Crystal & Space group & Theory & Predicted band-gap energy [eV] \\
\hline
Zr2Pt3Si & Pmm2 & ML-r2SCAN meta-GGA & 0.00 \\
Fe14Ni25Pt21 & C2/m & ML-r2SCAN meta-GGA & 0.00 \\